Estimates, from a fitted model

# ML-estimated average atomic volume [Å^3]; ML-estimated Debye temperature θ_D [K]; ML-estimated Young modulus [gigapascals]
Eu-In compound EuIn5, 27 160 45.5
cesium sodium chloride CsNaCl3, 30 159 15.5
GeSb2S2, 26 212 40.5
zirconium molybdenum silicide Zr2Mo3Si4, 15.5 513 303
Ni8Zn2BC4S2O3, 11.6 376 126
FeC12N10Cl8, 18.8 194 14.0
cadmium germanide Cd2Ge, 23 231 66
rubidium sodium hafnium oxide Rb2Na14Hf3O14, 14.9 388 82